Surrogate-model predictions.

crystal & space group & case & method & result \\
\hline
HgBeSe2 & Pmc21 & - & ML-r²SCAN & maximum thickness-mode electromechanical coupling coefficient k_t² 0.34 % \\
Sc$_3$Bi$_7$ & Im-3m & neutral vacant Sc site, scandium-rich environment & ML-r²SCAN & change in net magnetisation 0.01 μB \\